formula	symmetry	theory	interband ε2 at 5 eV
tetragonal ZnPt4Sr2Ge3	P-4m2	ML-r2SCAN	5.79
monoclinic Ni3V5Hf2	P2_1/m	ML-r2SCAN	9.4
orthorhombic HfNi4Zn	Cmmm	ML-r2SCAN	8.42
orthorhombic Mg3In4P8Pd	Pmm2	ML-r2SCAN+rVV10	10.6
rhombohedral Bi6CrTi8	R-3	ML-r2SCAN+rVV10	10.5
tetragonal Ni4Si3	I4/mmm	ML-r2SCAN	10.7
Zr7Nb21Sn2Ge2	Fmmm	ML-r2SCAN	12.4
monoclinic TiZrMgGe6	P2_1/c	ML-r2SCAN	11.6
hexagonal IrCa2C2	P-62m	ML-r2SCAN	4.87
orthorhombic PtRhSrSi	Cmcm	ML-r2SCAN	4.98
orthorhombic Ga2AuMg8	Immm	ML-r2SCAN	1.85
hexagonal Cr6BO2	P-62m	ML-r2SCAN	7.22
Y15Hf3Sc2W40	R3m	ML-r2SCAN	11.4
orthorhombic MnCoCuS4	Imma	ML-r2SCAN	5.71
trigonal Rh6SrSc5	P-3m1	ML-r2SCAN	12.1
TiNiZn2	I4/mmm	ML-r2SCAN	9.0
rhombohedral Pt5Ag5Fe3In5Zn2	R3m	ML-r2SCAN	6.30
tetragonal InAg5Sr	I-4m2	ML-r2SCAN	3.87
tetragonal Pt7ReS2	I4	ML-r2SCAN	7.73
monoclinic Ca3La21Te7Au8Se	Cm	ML-r2SCAN+rVV10	7.08
orthorhombic RhNi4Y	Cmmm	ML-r2SCAN	6.46
trigonal Ga8Zn5Zr6Y	P-31m	ML-r2SCAN	11.4
hexagonal DyNaSi	P-62m	ML-r2SCAN	6.29
tetragonal IrPdWV	I-4m2	ML-r2SCAN	11.5
trigonal AuScBaAs2	P3m1	ML-r2SCAN	7.69
SrNiCuGa2	P4/nmm	ML-r2SCAN	5.29
monoclinic Ni3Co3Zn2Ti8Sr8	P2_1/c	ML-r2SCAN	3.85
rhombohedral Mo3N2	R-3m	ML-r2SCAN	13.2
orthorhombic Pd2La3Sb3	Cmcm	ML-r2SCAN	8.7
Y2RhPtZn4	Amm2	ML-r2SCAN	6.18
monoclinic Lu2HfY3N6	C2/m	ML-r2SCAN	4.45
tetragonal CuZnBaSb2	I-4m2	ML-r2SCAN	8.12